None of the values below was calculated or measured; each is a machine-learned estimate of what the named method would yield. Some random noise has been added.

ML-HSE06 hybrid DFT pairing energy (neutral defects, positive if bound) for Ni on Ga's site next to Si on As's site in zinc-blende GaAs (F-43m): 0.12 eV.
For a vacancy on the beryllium sublattice next to tantalum substituting for beryllium in bromellite (beryllia), the E_bind (neutral defects, positive if bound) expected from ML-HSE06 hybrid DFT is 8.4 eV.
Property: binding energy for neutral pair from neutral constituents (positive if bound); system: a fluorine–platinum defect pair (F(As)–Pt(B)) in zinc-blende BAs; ML-HSE06 hybrid DFT value: 2.7 eV.
The ML-HSE06 hybrid DFT prediction for the binding energy (positive if they attract) (between neutral defects) of a Bi substitutional on S paired with a Ni substitutional on W in 2H-tungsten(IV) sulfide is 1.08 eV.
